Surrogate-model predictions

P63/mmc SrCuAs(10-10) on R-3m KSmS2(10-14) / ML-r2SCAN+rVV10 / separation work: 0.94 J/m^2
Pm-3m TiIr3(110) on P63/mmc V2AlC(0001) / ML-r2SCAN+rVV10 / separation work: 5.8 J/m^2
I-4 Ni3P(100) on Pm-3m Ni3Ge(111) / ML-r2SCAN+rVV10 / separation work: 3.47 J/m^2
R-3c GaF3(10-14) on Cmc21 Ag2GeS3(110) / ML-r2SCAN+rVV10 / separation work: 0.63 J/m^2